Estimates for ideal, clean interfaces

## film of Hf5Ge3(0001) on nickel nitride (0001)
ML-predicted r²SCAN+rVV10 results
work of separation per unit area: 4.6 J m⁻²